# Neural-network predictions for possibly hypothetical materials

We ran ML-r2SCAN+rVV10 on hexagonal Zr$_{3}$Ge$_{4}$Bi$_{3}$ (P$\bar{6}$2m, hexagonal) and found that its estimated VBM–CBM gap is 0.00 eV.

When interstitial N in Ca2AsN3 (Cmce) (in the growth that favours it most) is calculated with ML-r2SCAN with HSE06 band edges (remark: further charges may be stable), the E$_{form}$ (E$_{F}$ at midgap) is 3.49 eV.